# Values estimated by a neural network

ML-r2SCAN+rVV10 gives BaHfN2 (space group R-3m) a shear modulus of 97 GPa.
ML-r2SCAN+rVV10 predicts that VScTe2O8 (space group P21/c) has a shear modulus of 32.6 GPa.
ML-r2SCAN+rVV10 predicts that Ca6Si2SnBr6 (space group Immm) has a shear modulus of 17.8 GPa.
ML-DFT-r2SCAN predicts that Sc2SbSe (space group P-6m2) has a shear modulus of 46.9 GPa.
ML-r2SCAN+rVV10 predicts that CsY10Zr4S24 (space group P2/m) has a shear modulus of 15.7 GPa.
ML-DFT-r2SCAN gives La5Zn4Ni8SnAu (space group P4/mmm) a shear modulus of 24.8 GPa.
ML-DFT-r2SCAN predicts that SnAl2La5Ca3BaN5 (space group P4/mmm) has a shear modulus of 44.2 GPa.
ML-r2SCAN+rVV10 gives C10H12Cu2P10O2 (space group R32) a shear modulus of 12.2 GPa.
ML-DFT-r2SCAN predicts that Zn4Hf2Ba (space group Immm) has a shear modulus of 28.6 GPa.
ML-DFT-r2SCAN gives Os2ZnB2 (space group Fddd) a shear modulus of 92 GPa.
ML-r2SCAN+rVV10 gives Ba20Co33 (space group P1) a shear modulus of 12.1 GPa.
ML-DFT-r2SCAN gives PtRhSnO6 (space group P42nm) a shear modulus of 96 GPa.